# ML estimates for possibly hypothetical materials (not calculations)

[ML-r2SCAN+U] monoclinic FeCuSrF7 (Cc): average phonon frequency = 260 1/cm
[ML-DFT-r2SCAN] tetragonal Mn2SrAsP (I4mm): average phonon frequency = 169 1/cm
[ML-DFT-r2SCAN] cubic AgVMn2 (Fm-3m): average phonon frequency = 161 1/cm
[ML-DFT-r2SCAN] cubic TiSbS (P2_13): average phonon frequency = 195 1/cm
[ML-DFT-r2SCAN] tetragonal BeZnSe2 (I-42d): average phonon frequency = 235 1/cm
[ML-DFT-r2SCAN] tetragonal NiLiAs (P4/nmm): average phonon frequency = 201 1/cm
[ML-r2SCAN+rVV10] monoclinic ZnHg2Te3 (Cc): average phonon frequency = 97 1/cm
[ML-DFT-r2SCAN] trigonal Ta2BaO6 (P-31m): average phonon frequency = 346 1/cm
[ML-r2SCAN+U] monoclinic CoNaF4 (P2_1/c): average phonon frequency = 272 1/cm
[ML-DFT-r2SCAN] orthorhombic SrZnS2 (Pna2_1): average phonon frequency = 176 1/cm
[ML-r2SCAN+U] orthorhombic ZnSe2O4P2F12 (Fdd2): average phonon frequency = 386 1/cm
[ML-DFT-r2SCAN] hexagonal Sn3O (P6_322): average phonon frequency = 149 1/cm
[ML-DFT-r2SCAN] cubic P (Fm-3m): average phonon frequency = 248 1/cm
[ML-r2SCAN+rVV10] monoclinic Mg6Te5S (C2/m): average phonon frequency = 147 1/cm
[ML-DFT-r2SCAN] Pa2VO6 (Pnnm): average phonon frequency = 315 1/cm
[ML-DFT-r2SCAN] orthorhombic Ta2Sr3H2O5 (Immm): average phonon frequency = 410 1/cm